Machine-learning estimates, not calculations

Ag(111)/α-silicon nitride-type Si3N4(0001) stack / ML-predicted r2SCAN+rVV10 (remark: this method failed its lab check) / interfacial cleavage energy 0.79 J/m2
cubic TiW(111) [bcc (111)] grown on wurtz-stannite Cu2HgSiSe4(010) / ML-predicted r2SCAN+rVV10 (remark: this method failed a lab check: work of separation) / work of separation (WoS) 2.84 J/m2
hexagonal Zr(10-10) grown on hexagonal SrPd5(11-21) / ML-predicted r2SCAN+rVV10 / work of separation (WoS) 4.03 J/m2
Ce(111)/Ta2O5(111) stack / ML-predicted r2SCAN+rVV10 (remark: this method failed a lab check: a work of adhesion's change between two substrates) / interfacial cleavage energy 2.14 J/m2
C2/c SrSiO3(11-1) on R-3m GaGeTe(0001) / ML-predicted r2SCAN+rVV10 / work of separation (WoS) 0.25 J/m2
Fd-3m ZrW2(110) on P6422 TaSi2(10-10) / ML-predicted r2SCAN+rVV10 / work of separation (WoS) 5.29 J/m2
rutile CoF2(110) grown on half-Heusler TmNiSb(100) / ML-predicted r2SCAN+rVV10 / work of separation (WoS) 1.41 J/m2
pyrochlore Bi2Ru2O7(111) grown on L21 Co2FeAl(111) / ML-predicted r2SCAN+rVV10 / work of separation (WoS) 2.58 J/m2
hexagonal Tc(0001) grown on rhombohedral RbLuSe2(10-14) / ML-predicted r2SCAN+rVV10 (remark: this method failed a lab check: work of separation) / work of separation (WoS) 1.2 J/m2
Pna21 MgSiN2(100) on P-3m1 Sm2O2S(01-11) / ML-predicted r2SCAN+rVV10 / work of separation (WoS) 1.69 J/m2
fcc Pb(110) grown on tetragonal InGaP2(100) [zincblende (110)] / ML-predicted r2SCAN+rVV10 (remark: this method failed a lab check: work of separation) / work of separation (WoS) 0.81 J/m2
hexagonal CdS(10-10) grown on monoclinic CuNbO3(110) / ML-predicted r2SCAN+rVV10 / work of separation (WoS) 0.67 J/m2